Values estimated by a neural network for materials that may not exist.

Formula; Symmetry; Case; Method; Remark; Result
FeWN3; Cc; (010) surface; ML-r²SCAN; -; ionization potential (IP) 5.25 eV
Ru in hcp Co at 900 K; -; -; ML-r²SCAN; -; GB segregation free energy -0.20 eV
NaLi2P; Fm-3m; V on Li's site; an ML model of the study of a defect (r2SCAN+rVV10, against HSE06's band edges); further charges may be stable; ΔE_f of the defect at midgap under optimal growth conditions for its formation 1.57 eV
tetragonal Cu2CdSiTe4 (001)/tetragonal K2HgO2 (001) heterojunction; -; -; ML-r2SCAN+rVV10 with HSE06 band edges; -; ΔE_v (Cu2CdSiTe4 relative to K2HgO2) 1.30 eV
Rh(001) on Y2SiO5(−111) (X2 oxyorthosilicate structure); -; -; ML-r2SCAN+rVV10; this method failed a lab check; work of separation 1.44 J/m2
film of TiIr on GaSb (110); -; -; ML-r2SCAN with HSE06 band edges; this method failed a lab check; n-type SBH 0.26 eV
Pd; -; dilute Cu impurity; ML-r²SCAN; -; solution enthalpy referenced to the pure solute element -0.19 eV
PdGeBi; C2/m; -; ML-r²SCAN; -; estimated electronic band gap 0.00 eV
B1 CdO (100)/zircon-type HfSiO4 (100) heterojunction; -; -; ML-r2SCAN+rVV10 with HSE06 band edges; -; ΔE_v (CdO relative to HfSiO4) 1.27 eV
CdxZn1−xO (x = 0.0625)–AlxGa1−xN (x = 0.5) heterointerface, strained to GaN (0001); -; -; ML-HSE06 with spin–orbit coupling; this method failed a lab check; ΔE_c (Al0.5Ga0.5N relative to Cd0.0625Zn0.9375O) 1.13 eV
GaAs/Al0.3125Ga0.6875Sb on InAs(001); -; -; ML-HSE06 with spin–orbit coupling; this method failed a lab check; ΔE_c (Al0.3125Ga0.6875Sb relative to GaAs) 1.01 eV
Cd2LaNaTe2S2; P-1; -; ML-r²SCAN; -; high-frequency dielectric constant ε_∞ (r2SCAN) 6.17
interface between Nb (110) and Sc2Si2O7 (110) (thortveitite type); -; -; ML-r2SCAN+rVV10 with HSE06 band edges; -; n-type SBH 1.55 eV
Na2ZrO3; Cmcm; -; ML-r²SCAN; -; electronic part of the relative permittivity (ε_el) 2.97
Sn2FTe4; C2/m; neutral Sn vacancy, Sn-rich; ML-r2SCAN+rVV10; -; defect formation energy 1.17 eV
cubic SnTe (100) on top of rhombohedral GaBO3 (10-11); -; -; ML-r2SCAN+rVV10; this method failed a lab check; work of separation 0.52 J/m2